amorphous SiO₂/HfO₂ with a mixed-oxide dipole layer (50% Lu, 50% Cs, 3.6×10¹⁴ cations/cm²) by ML-DFT-r2SCAN (remark: a learned potential made the glass; this method failed a lab check; the HfO2 is largely crystalline) => V_th shift -1.088 V
diamond(001)–Ru₂P interface by ML-r²SCAN with HSE06 band edges (remark: this method failed a lab check) => electron barrier height 4.50 eV
CsHf6Se8 (P-3) by ML-DFT-r2SCAN => bulk modulus 66 GPa
CdSe(0001̄)–AuPb₂ interface by ML-r²SCAN with HSE06 band edges (remark: this method failed a lab check) => electron barrier height 0.14 eV
Ba2GaGeP (P21/m), (001) surface by ML-r²SCAN+rVV10 => surface energy γ 0.51 J/m²
Ba₅Ag₄In (P4/mmm) by ML-DFT-r2SCAN => bare plasma frequency ω_pl 3.65 eV
HfZr3 (R3m), (11-20) surface by ML-DFT-r2SCAN => work function 3.45 eV
(Cs,Ce)O_x-inserted amorphous SiO₂/HfO₂ (inserted cations: 75% Cs, 25% Ce) by ML-DFT-r2SCAN (remark: a learned potential made the glass; this method failed a lab check; the HfO2 is largely crystalline) => V_th shift -1.641 V
CuBiI₄ (P4̄2c) by ML-DFT-HSE06 => predicted band-gap energy 2.17 eV
SmEr3S6 (No. 11), ruthenium substitutional on erbium by ML-DFT-HSE06 (remark: further charges may be stable; 4f levels left out) => (+1/0) charge transition level above the VBM 0.45 eV
ordered Hf₀.₇₅Ti₀.₂₅O₂ (P1̄), titanium-on-hafnium antisite (Ti_Hf), at the defect's most favorable μ limit by ML-r²SCAN with HSE06 band edges (remark: further charges may be stable) => formation energy for E_F in the middle of the band gap 0.50 eV
K₉Tl₃Au₂OF₂₁ (P1̄) by ML-r²SCAN+rVV10 => conduction-band effective mass 4.5 m_e
strontium cyanate (R3c), Sr_N–N_Sr double antisite, charge: 0 by ML-DFT-r2SCAN => formation energy of a pair of neighbouring anti-site defects 7.03 eV
SrMgV₄Cd₄O₁₆(100) (C2/c) by ML-DFT-r2SCAN => IP 6.88 eV
interface of GaP with Ga₀.₆₈₇₅Al₀.₃₁₂₅P on In₀.₁₂₅Ga₀.₈₇₅As(001) by ML-HSE06 with spin–orbit coupling (remark: this method failed a lab check) => valence band discontinuity ΔE_v (positive if higher in the first layer) 0.18 eV
Ca₂YTaO₆ (P2₁/c) by ML-DFT-PBEsol => G 81 GPa